Estimates for ideal, clean interfaces

Pm-3m RuAl(110) on P6/mmm ZrB2(0001) was studied in ML-estimated r2SCAN+rVV10, where its work of separation equals 5 J/m².

tetragonal TiAl$_3$ (001) covered by B2 PrCd (111) was studied in ML-estimated r2SCAN+rVV10, where its work of separation equals 2.3 J/m².

Within ML-estimated r2SCAN+rVV10, Im-3m Cr(100) on P4/mmm MnPt(001) is found to have a work of separation of 3.7 J/m².

Within ML-estimated r2SCAN+rVV10, Fm-3m YH2(111) on I4/mmm OsAl2(001) (remark: this method failed a lab check: work of separation) is found to have a work of separation of 2.2 J/m².

Within ML-estimated r2SCAN+rVV10, R-3m RbErS2(10-14) on F-43m InP(110) is found to have a work of separation of 0.6 J/m².

Within ML-estimated r2SCAN+rVV10, tetragonal BaTiO$_3$ (100) covered by tetragonal TiAl$_3$ (001) (remark: this method failed a lab check: work of separation) is found to have a work of separation of 2 J/m².

Within ML-estimated r2SCAN+rVV10, cubic V$_3$Sb (100) covered by hexagonal Co (10$\bar{1}$0) is found to have a work of separation of 3.9 J/m².

cubic CsF (100) covered by L12 PaIr$_3$ (111) was studied in ML-estimated r2SCAN+rVV10 (remark: this method failed a lab check: work of separation), where its work of separation equals 1 J/m².

Within ML-estimated r2SCAN+rVV10, B3 BeTe (110) covered by orthorhombic MoO$_3$ (100) is found to have a work of separation of 0.8 J/m².

Within ML-estimated r2SCAN+rVV10, monoclinic MgV$_2$O$_6$ (10$\bar{1}$) covered by cubic Pd$_3$Sn (100) (remark: this method failed a lab check: work of separation) is found to have a work of separation of 1 J/m².

Within ML-estimated r2SCAN+rVV10, Cmcm BaPd(010) on P-6m2 WN(0001) is found to have a work of separation of 2.9 J/m².

Chevrel-phase Mo$_3$Te$_4$ (01$\bar{1}$2) covered by CsCl-type YAg (110) was studied in ML-estimated r2SCAN+rVV10, where its work of separation equals 1.6 J/m².